Estimated by a model fitted to DFT

{"compound": "InSiTe₃(0001) with a tetragonal ZrO₂(101) overlayer", "method": "ML-estimated r2SCAN+rVV10", "W_sep [J m-2]": 0.35}